Ba0.5Pb0.5Zr0.5Ge0.5O3/YIn0.5Sc0.5O3 heterostructure on a (001) LaScO3 substrate | an ML model of a dielectric-dependent hybrid with spin–orbit coupling (remark: this method failed a lab check) | CBM of YSc0.5In0.5O3 relative to Ba0.5Pb0.5Zr0.5Ge0.5O3 1.53 eV
PbTiO3/Ba0.5Sr0.5Zr0.25Sn0.75O3 heterostructure on a (001) GdScO3 substrate | an ML model of a dielectric-dependent hybrid with spin–orbit coupling (remark: this method failed a lab check) | CBM of Ba0.5Sr0.5Zr0.25Sn0.75O3 relative to PbTiO3 1.28 eV
KSb0.5Ta0.5O3/Sr0.5Pb0.5Hf0.5Ti0.5O3 heterostructure on a (001) NaTa0.5Sb0.5O3 substrate | an ML model of a dielectric-dependent hybrid with spin–orbit coupling (remark: this method failed a lab check) | CBM of Sr0.5Pb0.5Hf0.5Ti0.5O3 relative to KTa0.5Sb0.5O3 -0.55 eV
β-Ga1.25Al0.75O3/β-Al0.75In0.5Ga0.75O3 heterostructure on a (−201) β-Al0.5In0.25Ga1.25O3 substrate | an ML model of a dielectric-dependent hybrid with spin–orbit coupling (remark: this method failed a lab check) | CBM of β-Al0.75In0.5Ga0.75O3 relative to β-Al0.75Ga1.25O3 -0.31 eV